Estimates, from a fitted model

Each compound, then its ML-estimated energy gap [electronvolts]
monoclinic PIn₀.₀₁Bi₀.₉₉Se₃ (P2₁/c) 1.19
LiZn₂AlO₄ 4.79
AsCu4Se8Y3 1.29
TmP₀.₉Ge₀.₁S 1.30
Hg₀.₇Sn₀.₃Se 1.03
Ba₈Ga₁₀Bi₁₂O₄₁ 2.92
H₅ICl₂O₆ 3.93
O₀.₀₂C₀.₉₈ 3.77